Machine-learning estimates, not calculations

baddeleyite-type HfO2, W on Hf's site next to interstitial Mn | ML-estimated HSE06 (remark: shallow levels aren't counted) | energy of the +2/+1 transition below the conduction band bottom 2.67 eV
rhombohedral LaAlO3 [R-3c], complex of substitutional Cl on the O sublattice and a Ta_Al substitution | surrogate HSE06 (remark: shallow levels aren't counted) | transition level below conduction band (+3/+2) 1.12 eV
2H-WSe2 [P63/mmc], complex of a C atom occupying a Se site and a Cu_i interstitial | ML-estimated HSE06 (remark: shallow levels aren't counted) | ε(0/-1) measured down from the conduction band edge 0.87 eV
bulk 2H-MoS2, W on Mo's site next to interstitial Cr | estimated HSE06 (remark: shallow levels aren't counted) | +1/0 transition level relative to the CBM (downward) 0.14 eV
wurtzite AlN, Cl_N-Zn_Al complex | ML-estimated HSE06 (remark: shallow levels aren't counted) | E_C − ε(+1/-1) 0.36 eV
cubic BAs, vanadium interstitial paired with the vanadium interstitial | ML-predicted HSE06 hybrid DFT (remark: shallow levels aren't counted) | (0/+1) thermodynamic transition level below the conduction band edge 0.69 eV
β-Si3N4, Al on the Si sublattice and interstitial Fe on neighbouring sites | estimated HSE06 (remark: shallow levels aren't counted) | +1/0 transition level relative to the CBM (downward) 4.56 eV
zinc-blende CdTe [F-43m], Ag on Cd's site next to interstitial N | ML-predicted HSE06 (remark: shallow levels aren't counted) | charge transition level (-1/-2) below the conduction band minimum 0.39 eV
bixbyite Sc2O3, Na-on-Sc substitution with a single N interstitial as its nearest neighbour | ML-estimated HSE06 (remark: shallow levels aren't counted) | transition level below conduction band (+3/+2) 5.26 eV
zinc-blende GaAs, As in place of one Ga atom next to Ge substituting for Ga | ML-predicted HSE06 (remark: shallow levels aren't counted) | transition level below conduction band (+2/+1) 0.83 eV
wurtzite ZnO, nearest-neighbor pair of an extra, interstitial Zn atom and a Zn interstitial | ML-HSE06 (remark: shallow levels aren't counted) | +4/+2 transition level relative to the CBM (downward) 0.54 eV
3C-SiC, 1NN complex of Zn at a site normally held by Si with B occupying one Si site | surrogate HSE06 (remark: shallow levels aren't counted) | distance of the -1/-2 level below the conduction band 1.15 eV